# Output of a DFT surrogate for possibly hypothetical materials

[ML-DFT-HSE06] InGeSbS [P3m1]: estimated band-gap energy = 0.57 eV
[ML-r2SCAN+rVV10] Sc6PtI10 [P-1]: estimated band-gap energy = 0.60 eV
[ML-r2SCAN+rVV10] LiIrGe₄ [I4/mcm]: plasma frequency = 2.45 eV
[ML-DFT-r2SCAN] Sr₃TiV₂O₉ [I4₁/amd]: estimated band-gap energy = 0.00 eV
[ML-r2SCAN+rVV10] copper(111)/protactinium nitride (100) interface (remark: this method failed a lab check): work of separation W_sep = 2.47 J/m^2
[ML-HSE06 + spin-orbit coupling] Al₀.₅In₀.₅As/indium arsenide interface, strained to GaSb (001) (remark: this method failed a lab check): conduction band offset of InAs with respect to In₀.₅Al₀.₅As = -0.62 eV
[ML-r2SCAN+rVV10] 2L-VGeTe (remark: this method failed a lab check): ideal work of separation = 0.385 J/m^2
[ML-r2SCAN+rVV10] Gd₂BiO₂(101)/Mg₃Nb₆O₁₁(10-10) interface (remark: this method failed a lab check): work of separation W_sep = 1.88 J/m^2
[ML-r2SCAN with hybrid band edges] Nd₀.₇Al₀.₃O₁.₅–molybdenum disulfide monolayer interface (remark: a learned potential made the glass; this method failed a lab check; 4f levels left out): conduction band offset of Nd₀.₇Al₀.₃O₁.₅ with respect to MoS₂ = 3.49 eV
[ML-DFT-HSE06] CaAgZnF₆ [P4₂nm]: high-frequency dielectric constant = 2.55
[ML-DFT-r2SCAN] TaNiIr [F-43m], neutral Ni monovacancy, nickel chemical potential at its upper limit: E_f = 1.58 eV
[ML-DFT-r2SCAN] Ag7Mg(V2O7)4 [C2]: bulk modulus B0 = 70 GPa
[ML-DFT-r2SCAN] PbSO3 [P21/c]: me* = 1.10 m_0
[ML-DFT-r2SCAN] Y₉Pu₃Zr₂Te₇ [P-3m1]: shear modulus = 34.6 GPa
[ML-DFT-r2SCAN] Co8Si4Ge4O [I4/mmm]: bulk modulus B0 = 194 GPa
[ML-DFT-r2SCAN] C16H9N3O2 [Cc], (100) surface, from the bulk band edges: ionization potential = 5.33 eV
[ML-r2SCAN+rVV10] CaAgSF [R-3m]: estimated band-gap energy = 1.91 eV
[ML-HSE06 + spin-orbit coupling] In0.125Al0.875As0.875P0.125/Al0.9375Ga0.0625As0.25Sb0.75 on GaAs(001) (remark: this method failed a lab check): valence band offset of In₀.₁₂₅Al₀.₈₇₅As₀.₈₇₅P₀.₁₂₅ with respect to Al₀.₉₃₇₅Ga₀.₀₆₂₅As₀.₂₅Sb₀.₇₅ = -1.06 eV
[ML-r2SCAN on a learned potential's paths] Ca₂CrO₄ [Pbca], Ca vacancy (V_{Ca}) diffusion, ion charge: 2, path: the easiest: migration barrier = 1.06 eV
[ML-DFT-r2SCAN] amorphous iridium-cobalt-zirconium-gallium (42 at.% Ir, 31 at.% Co, 18 at.% Zr and 9 at.% Ga) (remark: a learned potential made the glass): formation energy per atom = -0.26 eV/atom
[ML-r2SCAN+rVV10] PtSbI [P4₂/mmc]: shear modulus = 18.5 GPa
[ML-DFT-r2SCAN] Y₉In₃P₂ [P-3m1]: average linear thermal expansion coefficient at 300 K = 11.5 ×10⁻⁶ K⁻¹
[ML-HSE06 + spin-orbit coupling] AlSb₀.₆₈₇₅P₀.₃₁₂₅/gallium antimonide interface, strained to InAs (001) (remark: this method failed a lab check): valence band offset of AlP₀.₃₁₂₅Sb₀.₆₈₇₅ with respect to GaSb = -0.58 eV
[ML-r2SCAN+rVV10 with HSE06 band edges] strontium disulfide (112) on a silver phosphate (100) substrate: valence band offset of SrS₂ with respect to Ag₃PO₄ = 1.27 eV
[ML-HSE06 + spin-orbit coupling] Ga₀.₈₇₅In₀.₁₂₅As/In₀.₃₇₅Ga₀.₆₂₅As₀.₉₃₇₅Sb₀.₀₆₂₅ interface, strained to GaAs (001) (remark: this method failed a lab check): valence band offset of In₀.₁₂₅Ga₀.₈₇₅As with respect to In₀.₃₇₅Ga₀.₆₂₅As₀.₉₃₇₅Sb₀.₀₆₂₅ = -0.22 eV
[ML-DFT-HSE06] Sr₂MgBiSb [Cmc2₁], O-on-Bi substitution (remark: further charges may be stable): ε(+1/0) − Ev = 0.85 eV
[ML-r2SCAN with hybrid band edges, after melting in r2SCAN] BeN₀.₂₆O₀.₆₁–germanium interface (remark: this method failed a lab check): conduction band offset of Be₁O₀.₆₁N₀.₂₆ with respect to Ge = 3.57 eV
[an ML model of a learned potential] amorphous Sb9Se91: volumetric mass density = 4.35 g/cc
[ML-r2SCAN+rVV10] non-crystalline Si₂₀.₈W₁₀.₃O₆₂N₆.₉ (remark: a learned potential made the glass): E-modulus = 60 GPa
[ML-DFT-HSE06] Cs2PtS4 [C2/m], (510) surface, from the bulk band edges: ionization potential = 4.88 eV
[ML-DFT-HSE06] Ag₇SbS₆ [P2₁3], S interstitial (remark: further charges may be stable): ε(+1/0) − Ev = 0.61 eV
[ML-r2SCAN+rVV10 with HSE06 band edges] La₃CuGeSe₇ [P6₃], N-on-Se substitution, growth conditions most conducive to defect formation (remark: further charges may be stable): energy of defect formation with the Fermi level at the gap centre = 2.27 eV